Estimates, from a fitted model

# ML-estimated Debye characteristic temperature [K]; ML-estimated bulk modulus [gigapascals]; ML-estimated melting point [K]; ML-estimated enthalpy of formation ΔH_f [eV per atom]
Yb0.9Ho0.1Pd2Pb: 153, 100, 1422, -0.72
Ge10Zn13: 317, 68, 650, 0.00
SmRu2Ge0.03Si1.97: 357, 135, 2154, -0.89
AlAs4BaCs3Mg2: 186, 24.7, 1299, -0.85
Yb2Ni15Zr9: 299, 137, 1495, -0.46
FeAlS2: 359, 70, 1518, -0.97
CaMgBr: 267, 30.0, 1117, -1.26
Al4Ge4La3: 377, 78, 1569, -0.65
PrOs3.95Fe0.05Sb12: 264, 110, 1506, -0.24
NbPbSi: 276, 111, 1485, -0.23
Cu2GdSn: 258, 85, 1413, -0.45
AgRh2Se3.91Te0.09 (Fd-3m, #227): 169, 92, 1228, -0.40
AuCu4Sc: 298, 142, 1404, -0.31
B2Fe2Ir: 416, 260, 1667, -0.26
CoMnSiV: 521, 209, 1789, -0.45
PtPd1.25Si0.9Sn0.1 (F-43m, #216): 263, 198, 1440, -0.66
InMn2Rh: 300, 114, 1576, -0.30
AlCaGe: 286, 52, 1337, -0.52
Au0.13Pd0.87S2: 246, 43.4, 958, -0.24
Zr2Ni0.43Fe0.57: 236, 102, 1283, -0.27
Ni0.16V1.84AlC (P63/mmc, #194): 642, 170, 2049, -0.47
Ir0.95Pt0.05Ge: 230, 188, 1621, -0.34
As2Li2Pd2Re: 238, 95, 1177, -0.45
BaCr2P2: 350, 66, 1725, -0.79
Ca3.96Ba0.04IrO6: 393, 129, 1894, -2.66
Ca2Cd20Y: 217, 54, 858, -0.18
BS3: 253, 14.5, 584, -0.40
ErSnV: 253, 85, 1792, -0.51
Co6Mo6N: 462, 306, 1667, -0.10
ZrSiP: 549, 137, 1882, -1.04
GeS2Ta: 274, 85, 1434, -0.94
AlGe2W5: 367, 264, 2102, -0.04